According to ML-BEEF-vdW, on RPBE's structures, the (100) facet of thallium barium niobium oxide (TlBa2NbO6) in Fm-3m has an E_ads(H) from BEEF-vdW of -0.6 eV.

At the ML-HSE06 level, thallium beryllium fluoride (TlBe2F5) in C2/c shows a predicted band gap of 6.3 eV.

According to ML-r²SCAN+rVV10 with HSE06 band edges, Fm-3m Li2Se(110) on Fd-3m Si(100) has a valence band offset of Li2Se with respect to Si of -2.0 eV.

At the ML-r²SCAN with HSE06 band edges level, Ti2AlC on H-terminated diamond(110) (remark: this method failed a lab check) shows an n-type Schottky barrier of 4.9 eV.